These calculated values have been blurred a little, so none is exact.

For the Li interstitial next to C incorporated on the O sublattice in m-HfO2, the approximate PBE0 pairing energy for (C_O–Li_i)′ from C_O′′ + Li_i^• (positive = bound) is about 0.69 eV.
In approximate PBE0, the pairing energy for (Si_Al–Zn_Al)′′′′ from Si_Al′′′ + Zn_Al′ (positive = bound) associated with Zn incorporated on the Al sublattice next to Si incorporated on the Al sublattice in α-Al2O3 (R-3c) (remark: some electrons of Si_Al–Zn_Al(-4) may be the host's own; Si_Al–Zn_Al(-4) may not be converged; some electrons of Si_Al(-3) may be the host's own) is -0.51 eV.
The approximate HSE06 hybrid DFT functional places the pairing energy for (Si_Hf–H_i)′ from Si_Hf^× + H_i′ (positive = bound) for the H interstitial next to Si incorporated on the Hf sublattice in monoclinic HfO2 at about 1.81 eV.
Density functional theory with approximate r2SCAN meta-GGA puts the pairing energy for (Be_Si–S_C)^• from Be_Si′ + S_C^•• (positive = bound) for S incorporated on the C sublattice next to Be incorporated on the Si sublattice in 4H-SiC (P6_3mc) at 2.24 eV.
At the approximate PBE0 level, the pairing energy for (Mg_B–O_N)^× from Mg_B′ + O_N^• (positive = bound) for O incorporated on the N sublattice next to Mg incorporated on the B sublattice in c-BN is 1.50 eV.
Checked the approximate HSE06 hybrid DFT pairing energy for (Ge_Si–Mg_Si)′′ from Ge_Si^× + Mg_Si′′ (positive = bound) for Mg incorporated on the Si sublattice next to Ge incorporated on the Si sublattice in α-quartz SiO2 (P3_221) and got about 0.11 eV.
Applied to Sn incorporated on the Si sublattice next to F incorporated on the O sublattice in α-quartz SiO2, approximate HSE06 hybrid DFT gives the pairing energy for p-type limit, EF = Ev (positive = bound) as 0.69 eV.
Note that the approximate HSE06 hybrid DFT pairing energy for EF = Ev + Eg/2 (positive = bound) for Y incorporated on the Al sublattice next to Ti incorporated on the Al sublattice in wurtzite AlN is -0.27 eV.
The approximate HSE06 hybrid DFT prediction for the pairing energy for n-type limit, EF = Ec (positive = bound) of N incorporated on the O sublattice next to Al incorporated on the Si sublattice in alpha-quartz SiO2 is -2.14 eV.
For a system consisting of N on O's site next to Y on Zr's site in HfZrO4 (Pc, an ordered alloy), the approximate PBE0 pairing energy for (N_O–Y_Zr)′′ from N_O′ + Y_Zr′ (positive = bound) is about -0.75 eV.
For Ga on Hf's site next to Ti on Hf's site in HfZrO4 (Pc, an ordered alloy) (remark: some electrons of Ga_Hf–Ti_Hf(-4) may be the host's own; the host may rearrange around Ga_Hf–Ti_Hf(-4)), the pairing energy for (Ga_Hf–Ti_Hf)′′′′ from Ga_Hf′′ + Ti_Hf′′ (positive = bound) at the approximate r2SCAN meta-GGA level of theory is about -0.09 eV.
With exchange and correlation described by approximate HSE06 hybrid DFT, the pairing energy for (B_Al–N_i)′′′ from B_Al^× + N_i′′′ (positive = bound) for interstitial N next to B incorporated on the Al sublattice in w-AlN (remark: the host may rearrange around B_Al–N_i(-3); B_Al–N_i(-3) may not be converged) is 1.47 eV.
Using approximate HSE06 hybrid DFT, we find that the pairing energy for (O_i–O_i)′′ from O_i′′ + O_i^× (positive = bound) for interstitial O next to interstitial O in o-HfO2 (Pca2_1) is 0.53 eV.
Density functional theory with approximate HSE06 hybrid DFT puts the pairing energy for (C_O–Sn_In)^•• from C_O^•• + Sn_In^• + e⁻ (positive = bound) for Sn incorporated on the In sublattice next to C incorporated on the O sublattice in bixbyite In2O3 (Ia-3) at about -0.2 eV.
Using approximate HSE06 hybrid DFT, we find that the pairing energy for (Ga_Mg–N_O)^•••• from Ga_Mg^• + N_O^••• (positive = bound) for N incorporated on the O sublattice next to Ga incorporated on the Mg sublattice in MgO (Fm-3m) (remark: Ga_Mg–N_O(+4) may not be converged) is -1.04 eV.
For the pairing energy for EF = Ev + Eg/2 (positive = bound) of Si on the N site next to P incorporated on the Si sublattice in β-Si3N4 (P6_3/m) (remark: P_Si–Si_N(-1) can rearrange into a lower defect; P_Si–Si_N can rearrange into a lower defect), approximate HSE06 hybrid DFT yields 2.50 eV.
Note on a vacant Ga site next to Mn incorporated on the Ga sublattice in wurtzite GaN (P6_3mc): pairing energy for (Mn_Ga–Va_Ga)^× from Mn_Ga^× + Va_Ga^× (positive = bound) with approximate HSE06 hybrid DFT is 0.88 eV.
